# Learned estimates of DFT results

According to ML-r²SCAN+rVV10, SrLaSn$_{3}$TePb$_{2}$Se$_{7}$ [No. 119] has a K$_{0}$ of 50.4 GPa. At the ML model of a dielectric-dependent hybrid with spin–orbit coupling level, the KTaO$_{3}$/Ba$_{x}$Sr$_{1-x}$TiO$_{3}$ (x = 0.5) heterojunction, pseudomorphic on PrScO$_{3}$(001) (remark: this method failed a lab check) shows a VBO (KTaO$_{3}$ relative to Ba$_{0.5}$Sr$_{0.5}$TiO$_{3}$) of -0.35 eV. According to ML-DFT-r2SCAN, sulfoapatite Ba$_{10}$(PO$_{4}$)$_{6}$S (300 K) has a k$_{L}$ (no isotope scattering) of 0.76 W/m-K. According to ML-r²SCAN with HSE06's shift, a-Te$_{33.7}$Sr$_{8.4}$O$_{22}$N$_{35.9}$ (remark: a learned potential made the glass; this method failed a lab check) has a predicted optical band gap (Tauc) of 2.46 eV.